Rough figures, taken from calculations and perturbed at random.

System: the Be_i–Cd_Ga pair in wurtzite gallium nitride; functional: approximate HSE06 hybrid DFT; binding energy of the complex for Cd_Ga^1- + Be_i^2+ ⇌ (Cd_Ga–Be_i)^1+ (energy cost of separating the pair): about 1.3 eV.
Based on approximate r2SCAN meta-GGA, the energy of segregation per defect for the O-doped Cu Σ3(111) grain boundary (interstitial site 3, 3-fold supercell) is estimated at -0.42 eV.
Applied to B replacing Al or Ga at the interface of AlAs grown on GaAs(001) (0.78 x 10^14 cm^-2), approximate r2SCAN meta-GGA gives the band offset shift (AlAs − GaAs) as 0.0 eV.
Density functional theory with approximate r2SCAN meta-GGA puts the (0/2-) defect level above the top of the valence band for the Ba_Hf–Ba_Hf pair in monoclinic hafnium oxide (P2_1/c, No. 14) (remark: Ba_Hf–Ba_Hf(-2) has rearranged away from the named sites) at about 1.09 eV.
Applied to wide sample 7 of the contact of amorphous Ti0.50(Si,Ge)0.50 on Si0.5Ge0.5 with Ge replaced by Se at plane 3, site 5 (2 Ge and 2 Si neighbours), approximate HSE06 with spin–orbit coupling gives the change in n-type Schottky barrier height as -0.3 eV.
